Machine-learning estimates, not calculations

We ran ML-predicted HSE06 hybrid DFT on fluorine at the arsenic position next to iron at the gallium position (F_As–Fe_Ga) in GaAs and found that its pair binding energy ((F_As-Fe_Ga)^+ formed from F_As^2+ + Fe_Ga^-, > 0 is attractive) is 1.27 eV.
When chlorine at the selenium position next to tellurium at the selenium position (Cl_Se–Te_Se) in 2H-WSe2 [P63/mmc] is calculated with ML-predicted HSE06 hybrid DFT, the pair binding energy ((Cl_Se-Te_Se)^0 formed from Cl_Se^0 + Te_Se^0, > 0 is attractive) is 0.03 eV.
We ran estimated HSE06 hybrid DFT on iodine at the nitrogen position next to interstitial hydrogen (I_N–H_i) in GaN and found that its pair binding energy (Fermi level at the conduction band minimum, > 0 is attractive) is 1.17 eV.
We ran ML-HSE06 hybrid DFT on interstitial Co next to interstitial F in ceria (CeO2) [Fm-3m] and found that its pair binding energy (Fermi level in the middle of the gap, > 0 is attractive) is 0.63 eV.
When gallium at the boron position next to interstitial potassium (Ga_B–K_i) in cubic BN is calculated with estimated HSE06 hybrid DFT, the pair binding energy ((Ga_B-K_i)^0 formed from Ga_B^- + K_i^+, > 0 is attractive) is 1.15 eV.
We ran surrogate HSE06 hybrid DFT on silver at the hafnium position next to a silicon-on-hafnium antisite (Ag_Hf–Si_Hf) in hafnon (HfSiO4) and found that its pair binding energy (neutral defects, > 0 is attractive) is 0.98 eV.
We ran ML-predicted HSE06 hybrid DFT on zinc at the silicon position next to interstitial hydrogen (Zn_Si–H_i) in β-SiC and found that its pair binding energy (Fermi level at the conduction band minimum, > 0 is attractive) is 1.35 eV.
When carbon at the oxygen position next to a titanium-site vacancy (C_O–V_Ti) in anatase TiO2 [I41/amd] is calculated with ML-estimated HSE06 hybrid DFT, the pair binding energy ((C_O-V_Ti)^2+ formed from C_O^6+ + V_Ti^4-, > 0 is attractive) is 4.74 eV.